ML-r2SCAN+rVV10 predicts that triclinic I$_{4}$LiO$_{12}$Sc (P$\bar{1}$) has a m*$_{DOS}$ (electrons) of 2.3 mₑ.
ML-r2SCAN+rVV10 gives triclinic C$_{6}$H$_{20}$BN$_{10}$ (P$\bar{1}$) a m*$_{DOS}$ (electrons) of 7 mₑ.
ML-r2SCAN+rVV10 predicts that triclinic Br$_{21}$Sn$_{7}$Tl$_{4}$Y (P$\bar{1}$) has a m*$_{DOS}$ (electrons) of 1.4 mₑ.
ML-r2SCAN meta-GGA predicts that GaHP2O7 (P21/c) has a m*$_{DOS}$ (electrons) of 0.5 mₑ.
ML-r2SCAN+U+rVV10 predicts that SrFeSi2O6 (P-1) has a m*$_{DOS}$ (electrons) of 0.7 mₑ.
ML-r2SCAN+rVV10 predicts that triclinic BrDyI$_{3}$In (P$\bar{1}$) has a m*$_{DOS}$ (electrons) of 1.9 mₑ.
ML-r2SCAN+rVV10 gives Ca4Cd4As5Br (C2) a m*$_{DOS}$ (electrons) of 0.16 mₑ.
ML-r2SCAN meta-GGA predicts that monoclinic KO$_{8}$RhS$_{2}$ (C2/m) has a m*$_{DOS}$ (electrons) of 6 mₑ.
ML-r2SCAN meta-GGA predicts that orthorhombic CeN$_{5}$Si$_{3}$ (P2$_{1}$2$_{1}$2$_{1}$) has a m*$_{DOS}$ (electrons) of 21 mₑ.
ML-r2SCAN+rVV10 predicts that tetragonal Ag$_{3}$In$_{3}$Se$_{8}$Si (P$\bar{4}$) has a m*$_{DOS}$ (electrons) of 0.14 mₑ.
ML-r2SCAN+U predicts that trigonal MgMnO$_{6}$Te (P$\bar{3}$1c) has a m*$_{DOS}$ (electrons) of 6 mₑ.
ML-r2SCAN+rVV10 gives In1 K1 Rb2 Sb2 (I-42m) a m*$_{DOS}$ (electrons) of 0.15 mₑ.
ML-r2SCAN+rVV10 predicts that monoclinic C$_{8}$H$_{7}$NO$_{6}$ (P2$_{1}$/m) has a m*$_{DOS}$ (electrons) of 5 mₑ.
ML-r2SCAN meta-GGA predicts that LuScN2 (R-3m) has a m*$_{DOS}$ (electrons) of 0.6 mₑ.
ML-r2SCAN+rVV10 predicts that orthorhombic F$_{5}$InZr (Immm) has a m*$_{DOS}$ (electrons) of 3 mₑ.
ML-r2SCAN meta-GGA predicts that rhombohedral BrF$_{2}$Fr (R$\bar{3}$m) has a m*$_{DOS}$ (electrons) of 1.4 mₑ.